ML estimates

ML-r2SCAN run on Ca₃Ag (space group No. 123) finished: λ at the reflectance dip = 493 nm
ML-r2SCAN+rVV10 run on La₆Bi₂Pt (space group No. 162) finished: λ at the reflectance dip = 478 nm
ML-r2SCAN run on Sr₂CaAg₂ (space group No. 127) finished: λ at the reflectance dip = 548 nm
ML-r2SCAN run on GdMg₈Cu₄ (space group No. 139) finished: λ at the reflectance dip = 478 nm
ML-r2SCAN run on Ca6RuGa2 (space group P-62m) finished: λ at the reflectance dip = 469 nm
ML-r2SCAN run on Sc₄CoCu₂Rh (space group No. 123) finished: λ at the reflectance dip = 442 nm
ML-r2SCAN run on Ba₂Ca₃Al₇ (space group No. 189) finished: λ at the reflectance dip = 505 nm
ML-r2SCAN run on Sn₂AuZn (space group No. 11) finished: λ at the reflectance dip = 524 nm
ML-r2SCAN run on ScVMo (space group Imma) finished: λ at the reflectance dip = 568 nm
ML-r2SCAN run on YLa₂Ni₂ (space group No. 127) finished: λ at the reflectance dip = 518 nm
ML-r2SCAN run on CaZn₅Pd₂ (space group No. 71) finished: λ at the reflectance dip = 474 nm
ML-r2SCAN run on Li₂₄Ca₃Zn₄Cd₃In₄ (space group No. 71) finished: λ at the reflectance dip = 455 nm
ML-r2SCAN run on Mg₂PtSi₂ (space group No. 127) finished: λ at the reflectance dip = 585 nm
ML-r2SCAN run on La₃IrAu₂ (space group No. 123) finished: λ at the reflectance dip = 600 nm
ML-r2SCAN run on BaMnZn₃ (space group No. 221) finished: λ at the reflectance dip = 542 nm
ML-r2SCAN run on Sc₂NiMg (space group No. 123) finished: λ at the reflectance dip = 530 nm
ML-r2SCAN run on β′-NbRu finished: λ at the reflectance dip = 651 nm
ML-r2SCAN run on Y₂Zn₃Si (space group No. 69) finished: λ at the reflectance dip = 450 nm
ML-r2SCAN run on Zr₃Ru₂Mn (space group No. 123) finished: λ at the reflectance dip = 431 nm
ML-r2SCAN run on Cs₂Rb₄O (space group No. 139) finished: λ at the reflectance dip = 476 nm
ML-r2SCAN run on La3PdAg3 (space group Imm2) finished: λ at the reflectance dip = 447 nm
ML-r2SCAN run on TaTi₃W₇C (space group No. 164) finished: λ at the reflectance dip = 445 nm
ML-r2SCAN+rVV10 run on In2Hf3O6 (space group R32) finished: λ at the reflectance dip = 484 nm
ML-r2SCAN run on LaMg₂Au₄Zn (space group No. 166) finished: λ at the reflectance dip = 543 nm